* NiCu deposited on Al2O3: ML-DFT (r2SCAN) (remark: a learned potential made the glass; this method failed a lab check) metal gate effective work function 4.27 eV
* AlBe deposited on SiO2: ML-DFT (r2SCAN) (remark: a learned potential made the glass; this method failed a lab check) metal gate effective work function 3.84 eV
* AlRe deposited on HfO2: ML-DFT (r2SCAN) (remark: a learned potential made the glass; this method failed a lab check) metal gate effective work function 3.65 eV
* CaCo on amorphous HfO2: ML-DFT (r2SCAN) (remark: a learned potential made the glass; this method failed a lab check) metal gate effective work function 3.25 eV
* WNi deposited on Al2O3: ML-DFT (r2SCAN) (remark: a learned potential made the glass; this method failed a lab check) metal gate effective work function 4.28 eV
* W3In deposited on Al2O3: ML-DFT (r2SCAN) (remark: a learned potential made the glass; this method failed a lab check) metal gate effective work function 4.17 eV
* CrV deposited on ZrO2: ML-DFT (r2SCAN) (remark: a learned potential made the glass; this method failed a lab check) metal gate effective work function 3.97 eV
* crystalline Hf3TaC4 deposited on ZrO2: ML-DFT (r2SCAN) (remark: a learned potential made the glass; this method failed a lab check) metal gate effective work function 4.00 eV
* Y3Ga on amorphous ZrO2: ML-DFT (r2SCAN) (remark: a learned potential made the glass; this method failed a lab check) metal gate effective work function 3.56 eV
* W3Ir deposited on ZrO2: ML-DFT (r2SCAN) (remark: a learned potential made the glass; this method failed a lab check) metal gate effective work function 4.16 eV
* crystalline Lu3Hf deposited on Al2O3: ML-DFT (r2SCAN) (remark: a learned potential made the glass; this method failed a lab check) metal gate effective work function 3.33 eV
* Ag3Au on amorphous Al2O3: ML-DFT (r2SCAN) (remark: a learned potential made the glass; this method failed a lab check) metal gate effective work function 4.26 eV
* crystalline Sc3TaN4 deposited on ZrO2: ML-DFT (r2SCAN) (remark: a learned potential made the glass; this method failed a lab check) metal gate effective work function 3.49 eV
* AlLa deposited on Al2O3, interfacial oxygen 4.5 nm⁻²: ML-DFT (r2SCAN) (remark: a learned potential made the glass; this method failed a lab check) metal gate effective work function 3.21 eV
* AgPt deposited on HfSiO4: ML-DFT (r2SCAN) (remark: a learned potential made the glass; this method failed a lab check) metal gate effective work function 4.49 eV
* largely disordered AuLa deposited on HfO2: ML-DFT (r2SCAN) (remark: a learned potential made the glass; this method failed a lab check) metal gate effective work function 3.40 eV
* PdV deposited on ZrO2: ML-DFT (r2SCAN) (remark: a learned potential made the glass; this method failed a lab check) metal gate effective work function 4.20 eV
* largely disordered TcZr deposited on Al2O3, interfacial oxygen 2 nm⁻²: ML-DFT (r2SCAN) (remark: a learned potential made the glass; this method failed a lab check) metal gate effective work function 3.66 eV
* crystalline Zr3WC4 deposited on HfSiO4: ML-DFT (r2SCAN) (remark: a learned potential made the glass; this method failed a lab check) metal gate effective work function 4.25 eV
* crystalline Mo3ZrN4 deposited on Al2O3, interfacial oxygen 2 nm⁻²: ML-DFT (r2SCAN) (remark: a learned potential made the glass; this method failed a lab check) metal gate effective work function 4.28 eV
* Pd3In deposited on Al2O3: ML-DFT (r2SCAN) (remark: a learned potential made the glass; this method failed a lab check) metal gate effective work function 4.70 eV
* BiW on amorphous HfO2: ML-DFT (r2SCAN) (remark: a learned potential made the glass; this method failed a lab check) metal gate effective work function 4.24 eV
* crystalline VW deposited on ZrO2, interfacial oxygen 7 nm⁻²: ML-DFT (r2SCAN) (remark: a learned potential made the glass; this method failed a lab check) metal gate effective work function 4.22 eV
* Pt3Os deposited on ZrO2: ML-DFT (r2SCAN) (remark: a learned potential made the glass; this method failed a lab check) metal gate effective work function 4.91 eV